A fitted model's guesses for known or invented materials (not first-principles results):

La$_3$NiZn$_2$ intermetallic (space group P$\bar{3}$m1) was studied in ML-r2SCAN+rVV10, where its shear modulus equals 20.8 GPa.